| Crystal | Method | Remark | Result |
|---|---|---|---|
| melt-quenched amorphous Ge₂₂Sb₁₂Se₃₂S₃₄ | ML-r²SCAN+D3 | a learned potential made the glass | estimated gap without tail states 2.0 eV |
| melt-quenched amorphous (SiO₂)₀.₈₆(MgO)₀.₁₄ | ML-r2SCAN meta-GGA | a learned potential made the glass | estimated gap with tail states 4.7 eV |